Approximate values: calculated results with some random noise added.

Applied to Mg migration by the vacancy mechanism in Pt (Fm-3m, fcc, on Pt's site, paired with a vacancy of Pt), approximate r2SCAN gives the highest TS energy among impurity hops as about 0.32 eV.
The approximate HSE06 functional places the pair binding energy for (Cl_{C}–Ga_{Si})[1+] from Cl_{C}[2+] + Ga_{Si}[1−] (> 0 is attractive) for Cl on C's site next to Ga on Si's site in 4H-SiC (P63mc) at 1.21 eV.
The predicted solute segregation energy ΔE_seg referenced to a bulk-like site in Si for the Si-on-Si0.75Ge0.25(001) heterojunction with Be incorporated on an interfacial Ge or Si lattice site (sheet concentration of 1.66×10¹⁴ atoms/cm²) (remark: the alloy is an ordered stand-in), using approximate r2SCAN, is about -0.29 eV.
The conduction band lineup (Si0.125Ge0.875 measured from Si0.5625Ge0.3125Sn0.125) that approximate HSE06 + spin-orbit coupling assigns to the Si0.5625Ge0.3125Sn0.125/Si1−xGex (x = 0.875) heterojunction, pseudomorphic on Ge(001) is about 0.08 eV.
Turning to Al0.75Ga0.25As0.75Sb0.25/Ge on Ge(110), the approximate HSE06 + spin-orbit coupling valence band lineup (Al0.75Ga0.25As0.75Sb0.25 measured from Ge) amounts to -0.7 eV.
The approximate HSE06 result for the pair binding energy for neutral pair from neutral constituents (> 0 is attractive) of Zr substituting for Al paired with C substituting for N in AlN is about 4.02 eV.
Note that the approximate r2SCAN+rVV10 with HSE06 band edges conduction band lineup (Mo0.5W0.5Se2 measured from PtSe2) for the 2D heterostructure MoxW1−xSe2 (x = 0.5)/PtSe2 is about 0.34 eV.
Using approximate r2SCAN+rVV10 with HSE06 band edges, we find that the Schottky barrier Φ_n for P63/mmc Cr2AlC(0001) on Fddd Sc2S3(001) (remark: this method failed a lab check: a barrier's change between two metals on one substrate) is about 0.2 eV.
Note that the approximate r2SCAN dopant–vacancy binding energy (positive for a bound pair) for Ti-vacancy-assisted migration of Ti-site Pd in hcp Ti is about 0.1 eV.
Result for Be substituting for B paired with Al substituting for B in h-BN, approximate HSE06 level, pair binding energy for (Al_{B}–Be_{B})[0] from Al_{B}[0] + Be_{B}[0] (> 0 is attractive): 0.66 eV.
We report the approximate r2SCAN+rVV10 with HSE06 band edges valence band lineup (As2S3 measured from Cs2PbCl6) for the monoclinic As2S3(010)/cubic Cs2PbCl6(110) interface as about 2.14 eV.
The approximate HSE06 prediction for the pair binding energy for neutral pair from neutral constituents (> 0 is attractive) of In on Sn's site next to Sb on Sn's site in rutile SnO2 (P42/mnm) is about 2.76 eV.
For Ca on Ga's site next to interstitial Li in β-Ga2O3 (C2/m), the approximate HSE06 pair binding energy for neutral pair from neutral constituents (> 0 is attractive) is about 4.2 eV.
Approximate r2SCAN predicts the partitioning energy (bulk GaAs minus bulk Ge) for interstitial copper at the interface of GaAs grown on (001)-oriented germanium (sheet concentration of 1.55×10¹⁴ atoms/cm²) (remark: another sort of site lies lower) to be 0.24 eV.
For the interfacial work of separation of hexagonal Zr3Al3C5(0001)/cubic Rb2SnCl6(111) (remark: this method failed a lab check: work of separation), approximate r2SCAN+rVV10 yields 1.7 J/m2.
